Surrogate-model predictions

formula  method  remark  work of separation per unit area [J m-2]
film of cubic SrTl(111) on trigonal TiS2(0001)  ML-estimated r²SCAN+rVV10  this method failed a lab check: work of separation  1.56
film of monoclinic Pt6Si5(001) on cubic PbS(111)  ML-estimated r²SCAN+rVV10  this method failed a lab check: work of separation  0.84
film of trigonal SiTe2(0001) on marcasite-type CuSe2(101)  ML-estimated r²SCAN+rVV10  -  0.29
film of cubic Ti2C(100) on cubic PbS(100)  ML-estimated r²SCAN+rVV10  this method failed a lab check: work of separation  2.61